# Machine-learning estimates for known or invented materials (not simulated directly)

When a (131)-oriented surface of Y₆AsTe₂Se₃ [C2/m] is calculated with ML-r2SCAN+rVV10, the E_vac − EF is 2.8 eV.